Machine-learning estimates, not calculations

Compound & Method & Work of separation [J m⁻²] \\
\hline
cubic ScB$_{12}$(110)/orthorhombic Pd$_3$S(110) interface & ML-predicted r²SCAN+rVV10 & 3.27 \\